Estimates, from a fitted model

# ML-estimated static dielectric constant; ML-estimated volume per atom [Å³ per atom]; ML-estimated thermal conductivity [W/(cm K)]
KVNiO4, 7.8 14.16 0.0316
MgGaAsO5, 7.8 12.15 0.0418
BaO8Ta2Zr, 76 14.10 0.0191
Fe2Ti3O8, 22 11.09 0.0314
ScCo2BiO6, 26 11.03 0.0301
Al3AgS5, 8 21.2 0.0159
Fm-3m As0.9Si0.1, 21 22.2 0.0470
PbSn0.1Ti0.9O3, 130 12.88 0.0200
KCu4B3O9, 6.8 11.43 0.0361
Ba5Ca4Eu8O21, 20 16.08 0.0251
Al2GaO4, 10 9.56 0.104
Ge3(GdO3)4, 13 13.41 0.0288
CaI0.4Br1.6, 6.6 34.7 0.0152
SiAgBO4, 6.8 10.83 0.0322
C2/m LaVN2O, 32 13.21 0.0397
Sr3N0.92O0.06Sb0.9As0.1, 26 27.6 0.0160
P4/nmm LiPPd2O4, 8 11.92 0.053
Pnma Ru2SeO4, 11 11.87 0.0401
C2/m EuMoO4Cl, 10 16.79 0.0314
PbTi0.31Hf0.69O3, 180 13.73 0.0138
VI3O, 7.6 30.7 0.0073
P42/mnm Na2SnF6, 5.2 14.23 0.0410
P2_1/c MgAlGeO4(OH), 7.7 9.66 0.0497
TlCl3, 9 28.7 0.0077
Ba2MnSi2S6O, 9 24.1 0.0115
K4Eu3Ge2F21, 7.0 14.90 0.0151
P-3c1 Ca4Nb2O9, 16 12.87 0.0357
Sr2LaSbO6, 18 14.91 0.0207
YbInO3, 14 13.30 0.087
Sr2ZnSi2S7, 9 23.2 0.0121
EuCoO3, 20 10.76 0.059
B3Na2Nb0.05O8Sb0.95, 7.2 11.19 0.0319